elemental tin (Sn) (I4$_1$/amd, #141), Sn diffusion via vacancies, path: the easiest
functional: ML-r2SCAN on a learned potential's paths
E$_m$: 0.15 eV